crystal & functional & remark & band offset VBM(first layer) − VBM(second layer) [eV] \\
\hline
Si$_{0.84375}$Ge$_{0.125}$Sn$_{0.03125}$/Si$_{1-x}$Ge$_x$ (x = 0.625) heterojunction on Si(001) & ML-HSE06 with spin–orbit coupling & this method failed a lab check & -0.4 \\
In$_x$Ga$_{1-x}$As (x = 0.625)/In$_{0.125}$Al$_{0.6875}$Ga$_{0.1875}$Sb heterojunction on GaAs(001) & ML-HSE06 with spin–orbit coupling & this method failed a lab check & -0.7 \\
In0.75Al0.1875Ga0.0625As/In0.4375Al0.5625As on InP(001) & ML-HSE06 with spin–orbit coupling & this method failed a lab check & 0.3 \\
Ge$_{1-x}$Sn$_x$ (x = 0.125)/Al$_x$Ga$_{1-x}$As (x = 0.625) heterojunction on In$_{0.4375}$Ga$_{0.5625}$P(001) & ML-HSE06 with spin–orbit coupling & this method failed a lab check & 1.2 \\
AlAs$_{1-x}$P$_x$ (x = 0.4375)/Ge heterojunction on GaAs(110) & ML-HSE06 with spin–orbit coupling & this method failed a lab check & -1.4 \\
In$_x$Al$_{1-x}$P (x = 0.625)/Zn$_x$Cd$_{1-x}$S (x = 0.4375) heterojunction on InP(001) & ML-HSE06 with spin–orbit coupling & this method failed a lab check & 0.7 \\
In$_{0.25}$Ga$_{0.75}$As$_{0.75}$Sb$_{0.25}$/In$_x$Ga$_{1-x}$Sb (x = 0.25) heterojunction on InP(001) & ML-HSE06 with spin–orbit coupling & this method failed a lab check & -0.7 \\
In$_x$Ga$_{1-x}$As (x = 0.5)/In$_x$Al$_{1-x}$As (x = 0.3125) heterojunction on GaAs$_{0.3125}$Sb$_{0.6875}$(001) & ML-HSE06 with spin–orbit coupling & this method failed a lab check & 0.3 \\
In$_{0.25}$Ga$_{0.75}$As$_{0.1875}$Sb$_{0.8125}$/In$_{0.0625}$Al$_{0.4375}$Ga$_{0.5}$As$_{0.5}$Sb$_{0.5}$ heterojunction on GaSb(001) & ML-HSE06 with spin–orbit coupling & this method failed a lab check & 0.3 \\
Cd$_x$Mg$_{1-x}$Te (x = 0.3125)/Hg$_x$Mg$_{1-x}$Te (x = 0.5625) heterojunction on Cd$_{0.3125}$Mg$_{0.6875}$S$_{0.1875}$Te$_{0.8125}$(001) & ML-HSE06 with spin–orbit coupling & this method failed a lab check & -0.5 \\
AlAs$_{1-x}$P$_x$ (x = 0.25)/In$_x$Al$_{1-x}$P (x = 0.6875) heterojunction on In$_{0.25}$Ga$_{0.75}$As(110) & ML-HSE06 with spin–orbit coupling & this method failed a lab check & 0.1 \\
In$_{0.625}$Al$_{0.1875}$Ga$_{0.1875}$As/In$_{0.3125}$Al$_{0.1875}$Ga$_{0.5}$As$_{0.5}$Sb$_{0.5}$ heterojunction on Al$_{0.1875}$Ga$_{0.8125}$P(110) & ML-HSE06 with spin–orbit coupling & this method failed a lab check & -0.6 \\
GaAs$_{1-x}$Sb$_x$ (x = 0.5)/In$_{0.4375}$Al$_{0.5625}$As$_{0.9375}$Sb$_{0.0625}$ heterojunction on GaAs(110) & ML-HSE06 with spin–orbit coupling & this method failed a lab check & 0.6 \\
In$_{0.625}$Ga$_{0.375}$As$_{0.6875}$P$_{0.3125}$/AlAs$_{0.3125}$P$_{0.375}$Sb$_{0.3125}$ heterojunction on InP$_{0.9375}$Sb$_{0.0625}$(001) & ML-HSE06 with spin–orbit coupling & this method failed a lab check & 0.0 \\
Si$_{0.09375}$Ge$_{0.875}$Sn$_{0.03125}$/Si$_{1-x}$Ge$_x$ (x = 0.375) heterojunction on Si$_{0.375}$Ge$_{0.625}$(001) & ML-HSE06 with spin–orbit coupling & this method failed a lab check & 0.5 \\
Si0.34375Ge0.65625/Si on Si0.75Ge0.25(001) & ML-HSE06 with spin–orbit coupling & this method failed a lab check & 0.6 \\
GaAs$_{1-x}$P$_x$ (x = 0.9375)/GaAs heterojunction on Al$_{0.8125}$Ga$_{0.1875}$P(110) & ML-HSE06 with spin–orbit coupling & this method failed a lab check & -0.7 \\
In$_{0.625}$Al$_{0.375}$As$_{0.3125}$P$_{0.6875}$/In$_{0.125}$Al$_{0.4375}$Ga$_{0.4375}$As heterojunction on In$_{0.3125}$Ga$_{0.6875}$As(001) & ML-HSE06 with spin–orbit coupling & this method failed a lab check & -0.3 \\
Cd$_{0.25}$Mg$_{0.75}$S$_{0.875}$Se$_{0.125}$/MgS$_{1-x}$Te$_x$ (x = 0.125) heterojunction on GaAs(001) & ML-HSE06 with spin–orbit coupling & this method failed a lab check & -0.6 \\
In0.0625Al0.625Ga0.3125N/In0.125Al0.875N on GaN(10−10) & ML-HSE06 with spin–orbit coupling & this method failed a lab check & 0.1 \\
Al$_{0.3125}$Ga$_{0.6875}$As$_{0.5625}$P$_{0.4375}$/In$_{0.125}$Ga$_{0.875}$As$_{0.4375}$P$_{0.5625}$ heterojunction on GaAs(110) & ML-HSE06 with spin–orbit coupling & this method failed a lab check & -0.1 \\
In0.125Ga0.875N/Al0.625Ga0.375N on Al0.5Ga0.5N(0001) & ML-HSE06 with spin–orbit coupling & this method failed a lab check & 0.7 \\
AlSb/AlAs$_{1-x}$Sb$_x$ (x = 0.6875) heterojunction on GaAs(110) & ML-HSE06 with spin–orbit coupling & this method failed a lab check & 0.3 \\
GaAs$_{1-x}$P$_x$ (x = 0.0625)/In$_{0.125}$Al$_{0.75}$Ga$_{0.125}$As$_{0.125}$Sb$_{0.875}$ heterojunction on InAs(001) & ML-HSE06 with spin–orbit coupling & this method failed a lab check & 0.1 \\
ZnO/In$_{0.3125}$Al$_{0.625}$Ga$_{0.0625}$N heterojunction on Al$_{0.1875}$Ga$_{0.8125}$N(10$\bar{1}$0) & ML-HSE06 with spin–orbit coupling & this method failed a lab check & 0.1 \\
InAs/CdSe$_{1-x}$Te$_x$ (x = 0.3125) heterojunction on GaSb(110) & ML-HSE06 with spin–orbit coupling & this method failed a lab check & 0.4 \\
GaAs0.5Sb0.5/Al0.1875Ga0.8125As on GaAs(001) & ML-HSE06 with spin–orbit coupling & this method failed a lab check & 0.8 \\
Si$_{1-x}$Ge$_x$ (x = 0.1875)/Si$_{1-x}$Ge$_x$ (x = 0.5) heterojunction on Ge(110) & ML-HSE06 with spin–orbit coupling & this method failed a lab check & -0.2 \\
Si0.09375Ge0.90625/Si0.84375Ge0.15625 on Ge(110) & ML-HSE06 with spin–orbit coupling & this method failed a lab check & 0.4 \\
GaAs$_{1-x}$Sb$_x$ (x = 0.625)/GaP$_{1-x}$Sb$_x$ (x = 0.375) heterojunction on GaAs(001) & ML-HSE06 with spin–orbit coupling & this method failed a lab check & 0.5 \\
ZnS/AlP$_{1-x}$Sb$_x$ (x = 0.0625) heterojunction on ZnSe(001) & ML-HSE06 with spin–orbit coupling & this method failed a lab check & -0.9 \\
GaAs$_{1-x}$Sb$_x$ (x = 0.625)/GaAs$_{1-x}$P$_x$ (x = 0.4375) heterojunction on GaSb(001) & ML-HSE06 with spin–orbit coupling & this method failed a lab check & 0.2 \\